Estimated by a model fitted to DFT

At the ML-estimated r²SCAN+rVV10 level, a hexagonal ThIr5 (10-10)/tetragonal Ta2Si (112) stack shows a work of separation W_sep of 6.22 J/m^2.